Values estimated by a neural network for materials that may not exist (not simulated directly):

When the zircon-type hafnium silicate (101)/thallium (0001) interface is calculated with ML-r2SCAN+rVV10, the equilibrium interfacial distance d_0 is 2.62 Å. We ran ML-r2SCAN+rVV10 on the Ti-terminated 211 MAX-type titanium tin carbide (0001)/palladium (001) interface and found that its equilibrium interfacial distance d_0 is 2.07 Å. When the CrB-type niobium monoboride (111)/silver (001) interface is calculated with ML-r2SCAN+rVV10, the equilibrium interfacial distance d_0 is 2.07 Å. We ran ML-r2SCAN+rVV10 on Au(001) on Ta2C(01−11) (anti-CdI2 structure) and found that its equilibrium interfacial distance d_0 is 2.07 Å. We ran ML-r2SCAN+rVV10 on the Sr-terminated orthorhombic perovskite-type strontium zirconate (010)/bismuth (0001) interface and found that its equilibrium interfacial distance d_0 is 3.10 Å. We ran ML-r2SCAN+rVV10 on the MnP-type platinum silicide (011)/tungsten (110) interface and found that its equilibrium interfacial distance d_0 is 1.92 Å. We ran ML-r2SCAN+rVV10 on the scheelite-type calcium tungstate (112)/copper (111) interface and found that its equilibrium interfacial distance d_0 is 1.54 Å. We ran ML-r2SCAN+rVV10 on the Sr-terminated orthorhombic perovskite-type strontium hafnate (101)/barium (110) interface and found that its equilibrium interfacial distance d_0 is 2.66 Å. When the ζ-Fe2N-type dimolybdenum carbide (101)/platinum (111) interface is calculated with ML-r2SCAN+rVV10, the equilibrium interfacial distance d_0 is 1.91 Å. We ran ML-r2SCAN+rVV10 on W(110) on MoO3(100) (molybdite structure) and found that its equilibrium interfacial distance d_0 is 1.38 Å. We ran ML-r2SCAN+rVV10 on the C-terminated tungsten carbide-type molybdenum monocarbide (0001)/cobalt (0001) interface and found that its equilibrium interfacial distance d_0 is 1.29 Å. We ran ML-r2SCAN+rVV10 on Ir(001) on C-ended MoC(0001) (tungsten carbide structure) and found that its equilibrium interfacial distance d_0 is 1.36 Å. When the SrO-terminated cubic perovskite-type strontium titanate (001)/silver (111) interface is calculated with ML-r2SCAN+rVV10, the equilibrium interfacial distance d_0 is 2.81 Å. We ran ML-r2SCAN+rVV10 on the Ca-terminated orthorhombic perovskite-type calcium stannate (010)/vanadium (110) interface and found that its equilibrium interfacial distance d_0 is 2.11 Å. We ran ML-r2SCAN+rVV10 on the fluorite-type thorium dioxide (111)/palladium (111) interface and found that its equilibrium interfacial distance d_0 is 2.13 Å. We ran ML-r2SCAN+rVV10 on the FeB-type titanium monoboride (210)/molybdenum (110) interface and found that its equilibrium interfacial distance d_0 is 1.79 Å. We ran ML-r2SCAN+rVV10 on the α-MoB-type tungsten monoboride (110)/rhodium (111) interface and found that its equilibrium interfacial distance d_0 is 1.67 Å. When Mo(110) on B-ended AlB2(10−14) (aluminium diboride structure) is calculated with ML-r2SCAN+rVV10, the equilibrium interfacial distance d_0 is 1.64 Å. When the boron nitride (0001) (layered boron nitride type)/iron (110) interface is calculated with ML-r2SCAN+rVV10, the equilibrium interfacial distance d_0 is 2.54 Å. When the pseudobrookite-type tantalum(V) nitride (011)/molybdenum (110) interface is calculated with ML-r2SCAN+rVV10, the equilibrium interfacial distance d_0 is 1.07 Å. When the scheelite-type calcium tungstate (112)/silver (001) interface is calculated with ML-r2SCAN+rVV10, the equilibrium interfacial distance d_0 is 1.71 Å. We ran ML-r2SCAN+rVV10 on Hf(0001) on TiC(001) (rock salt structure) and found that its equilibrium interfacial distance d_0 is 1.65 Å. When Zn(0001) on Ni2Si(101) (Co2Si structure) is calculated with ML-r2SCAN+rVV10, the equilibrium interfacial distance d_0 is 1.76 Å. When Sc(0001) on CaZrO3(001) (orthorhombic perovskite structure) is calculated with ML-r2SCAN+rVV10, the equilibrium interfacial distance d_0 is 1.28 Å. When Tl(0001) on TaN-ended Ta2N(10−11) (ε-Fe2N structure) is calculated with ML-r2SCAN+rVV10, the equilibrium interfacial distance d_0 is 2.22 Å. We ran ML-r2SCAN+rVV10 on the bixbyite-type yttrium oxide (110)/CuZn (110) interface and found that its equilibrium interfacial distance d_0 is 2.35 Å. When Li(110) on MoB(110) (α-MoB structure) is calculated with ML-r2SCAN+rVV10, the equilibrium interfacial distance d_0 is 1.67 Å. We ran ML-r2SCAN+rVV10 on the orthorhombic perovskite-type calcium titanate (001)/nickel (001) interface and found that its equilibrium interfacial distance d_0 is 1.54 Å. We ran ML-r2SCAN+rVV10 on the TaN-terminated ε-Fe2N-type ditantalum nitride (101̄1)/strontium (111) interface and found that its equilibrium interfacial distance d_0 is 2.09 Å. We ran ML-r2SCAN+rVV10 on the ζ-Fe2N-type dimolybdenum carbide (111)/iridium (001) interface and found that its equilibrium interfacial distance d_0 is 1.52 Å. When the β-NaFeO2-type lithium gallate (010)/gold (001) interface is calculated with ML-r2SCAN+rVV10, the equilibrium interfacial distance d_0 is 2.08 Å. We ran ML-r2SCAN+rVV10 on the β-NaFeO2-type magnesium silicon nitride (100)/platinum (001) interface and found that its equilibrium interfacial distance d_0 is 1.92 Å.